Compound, Functional, Remark, Ideal work of separation with unrelaxed surfaces [J/m^2]
film of Hf3Re on HfO2, ML-r2SCAN, a learned potential made the glass, 3.70